{"formula": "Li2Ge2BRu2Pt4", "sg": "I4mm", "xc": "ML-r²SCAN", "bulk modulus B [GPa]": 185}
{"formula": "KSrAsO4", "sg": "Pnma, #62", "xc": "ML-r²SCAN+rVV10", "bulk modulus B [GPa]": 63}